Neural-network predictions for real and hypothetical materials (not first-principles results)

TiHf3S8 (R-3m) by ML-r2SCAN+rVV10 (remark: without LO-TO splitting) => ω_max(Γ) 341 cm-1
SbAsO3 (R3m) by ML-r2SCAN+D4 (remark: without LO-TO splitting) => ω_max(Γ) 777 cm-1
NbTlI6 (R3) by ML-r2SCAN+rVV10 (remark: without LO-TO splitting) => ω_max(Γ) 202 cm-1
CaScO4 (P-1) by ML-DFT-r2SCAN (remark: without LO-TO splitting) => ω_max(Γ) 1063 cm-1
Tm2Na4S5 (Fm-3m) by ML-r2SCAN+rVV10 (remark: without LO-TO splitting) => ω_max(Γ) 311 cm-1
Cs2TeCl2F4 (C2/c) by ML-DFT-r2SCAN (remark: without LO-TO splitting) => ω_max(Γ) 525 cm-1
Ga5P3Se2S (Pmm2) by ML-DFT-r2SCAN (remark: without LO-TO splitting) => ω_max(Γ) 400 cm-1
AlO2K (Pnma) by ML-DFT-r2SCAN (remark: without LO-TO splitting) => ω_max(Γ) 977 cm-1